## orthorhombic Sc2Te3 (001)/hexagonal InN (10-10) junction
ML-r²SCAN+rVV10 results
remark: this method failed a lab check
work of separation per unit area: 1.17 J m-2

## tetragonal CuAl2 (110)/cubic RbCl (100) junction
ML-r²SCAN+rVV10 results
remark: this method failed a lab check
work of separation per unit area: 0.32 J m-2

## trigonal SiO2 (01-11)/cubic SrS (100) junction, coincidence cell 2
ML-r²SCAN+rVV10 results
remark: this method failed a lab check
work of separation per unit area: 1.29 J m-2

## α-Co2Si (001)/hexagonal TiSe (10-10) junction
ML-r²SCAN+rVV10 results
remark: this method failed a lab check
work of separation per unit area: 2.29 J m-2